Approximate values from a learned model for known or invented materials (not first-principles results)

We ran ML-r2SCAN+U on ZnCoGe₂Bi₄O₁₂ in P2₁/c, #14 (at 300 K) and found that its lattice thermal conductivity without isotope scattering is 1.64 W/(m·K).

We ran ML-DFT (r2SCAN) on the (10-14) surface of CaPaGa2 in R-3m and found that its WF is 3.31 eV.

When amorphous Sb81Zr19 oxynitride with 68% N is calculated with ML-r2SCAN with HSE06's shift (remark: a learned potential made the glass; this method failed a lab check), the predicted optical band gap Eg from the Tauc plot is 2.21 eV.

When a BeHf gate on a-HfO₂ is calculated with ML-DFT (r2SCAN) (remark: a learned potential made the glass; this method failed a lab check), the effective workfunction Φ_eff is 3.51 eV.

When Nb3Te on CdSe(10-10) is calculated with ML-DFT (r2SCAN), the specific interface energy γi is 0.37 J/m2.

When the point defect Mg_Cu in Cu₆Zn₃Sn₃Se₄S₈ in Cm, #8 is calculated with an ML model of the study of a defect (r2SCAN, against HSE06's band edges) (remark: further charges may be stable), the defect formation energy for a midgap Fermi level, minimized over the allowed atomic chemical potentials is 0.51 eV.

When V(PO₄)(OH) in Pm, #6 is calculated with ML-r2SCANh, the predicted bandgap is 2.33 eV.

We ran an ML model of a dielectric-dependent hybrid with spin–orbit coupling on the interface of Na₀.₅K₀.₅TaO₃ with LaSc₀.₅Ga₀.₅O₃ grown on LaGa₀.₅Sc₀.₅O₃(001) (remark: this method failed a lab check) and found that its VBM of K₀.₅Na₀.₅TaO₃ relative to LaGa₀.₅Sc₀.₅O₃ is -0.10 eV.

When NdInVN₃ in P2₁/c, #14 is calculated with ML-hybrid DFT (HSE06) (remark: 4f levels left out), the predicted bandgap is 1.26 eV.

When Im-3m K(110) on R-3m Ca2Pt3O8(0001) is calculated with ML-r2SCAN+rVV10 with HSE06 band edges (remark: this method failed a lab check), the Schottky barrier height for electrons is 1.04 eV.

When Y2Cr4AgIn3 in P-4m2 is calculated with ML-DFT (r2SCAN), the ΔHf is -0.12 eV atom⁻¹.

When CaMg₆NiO₈ in P4/mmm, #123 is calculated with ML-r2SCAN+U, the hole effective mass is 1.94 mₑ.

We ran ML-DFT (r2SCAN) on amorphous La₂₈.₈Si₆.₇Sr₃.₉O₆₀.₆ (remark: a learned potential made the glass) and found that its formation energy is -3.44 eV atom⁻¹.

We ran ML-DFT (r2SCAN) on Ba₅Ge₂Sb in I4/mcm, #140 and found that its shear modulus is 17.3 GPa.

We ran ML-DFT (r2SCAN) on AlHf15N8 in R3 and found that its bulk modulus K is 190 GPa.

When the interface of Ga₀.₆₈₇₅In₀.₃₁₂₅P with In₀.₃₁₂₅Ga₀.₆₈₇₅As₀.₁₂₅P₀.₈₇₅ grown on GaP₀.₆₈₇₅Sb₀.₃₁₂₅(001) is calculated with ML-HSE06 with spin–orbit coupling (remark: this method failed a lab check), the CBM of In₀.₃₁₂₅Ga₀.₆₈₇₅As₀.₁₂₅P₀.₈₇₅ relative to In₀.₃₁₂₅Ga₀.₆₈₇₅P is -0.05 eV.

When the (301) face of LiGaTe₂ in I4̄2d, #122 (from the bulk band edges) is calculated with ML-hybrid DFT (HSE06), the IP is 5.85 eV.

We ran ML-DFT (r2SCAN) on Zr5Co4 in C2/m and found that its shear modulus is 31.8 GPa.

When monolayer BiOI on Pt(100) is calculated with ML-r2SCAN+rVV10 with HSE06 band edges (remark: this method failed a lab check), the Schottky barrier height for electrons is -0.25 eV.

When Ti in Ni at 700 K is calculated with ML-DFT (r2SCAN), the free energy change per solute atom on segregation from the bulk to grain boundaries is -0.39 eV.

When C in hcp Co at 450 K is calculated with ML-DFT (r2SCAN), the free energy change per solute atom on segregation from the bulk to grain boundaries is -0.57 eV.

When bilayer ThNi2Te3 is calculated with ML-r2SCAN+rVV10 (remark: this method failed a lab check), the reversible work of separation per unit interface area is 0.367 J/m2.

When MgCuPt₆ in P6₃/mmc, #194 is calculated with ML-r2SCAN, from the Fermi surface, the mean intraband plasma frequency is 5.41 eV.

We ran ML-r2SCAN+rVV10 on the ZrN (001) (rock salt structure)–CuZn (110) interface (remark: this method failed a lab check) and found that its interfacial cleavage energy is 2.17 J/m2.

We ran ML-HSE06 with spin–orbit coupling on the interface of Si₀.₆₈₇₅Ge₀.₁₈₇₅Sn₀.₁₂₅ with Al₀.₄₃₇₅Ga₀.₅₆₂₅As₀.₉₃₇₅Sb₀.₀₆₂₅ grown on Si₀.₈₇₅Sn₀.₁₂₅(001) (remark: this method failed a lab check) and found that its VBM of Si₀.₆₈₇₅Ge₀.₁₈₇₅Sn₀.₁₂₅ relative to Al₀.₄₃₇₅Ga₀.₅₆₂₅As₀.₉₃₇₅Sb₀.₀₆₂₅ is 0.26 eV.

When the point defect F_S in Rb₂AgNbS₄ in Fddd, #70 is calculated with ML-hybrid DFT (HSE06) (remark: further charges may be stable), the donor level (+1/0) above Ev is 1.86 eV.

We ran ML-DFT (r2SCAN) on a dilute Mo solute in Ir in Fm3̄m, #225 and found that its solution energy relative to the elemental solute is -1.18 eV.

We ran ML-DFT (r2SCAN) on Ca2Ru5GaB2 in P1 and found that its shear modulus is 65 GPa.

When Al₂ZnSi₂Ge₃Se₁₄ in P2₁, #4 is calculated with ML-DFT (r2SCAN), the clamped-ion permittivity ε∞ computed with the r2SCAN functional is 6.16.

We ran ML-DFT (r2SCAN) on amorphous Sn12Se88 (remark: a learned potential made the glass) and found that its dielectric constant κ (static) is 9.6.

When La₂Si₄Ni₃Au₂ in P4/mmm, #123 is calculated with ML-optB86b-vdW, the predicted bandgap is 0.00 eV.

We ran ML-DFT (r2SCAN) on the point defect V_Y⁰ in NaYC in I4/mmm, #139 (Y-rich) and found that its E_f is 3.85 eV.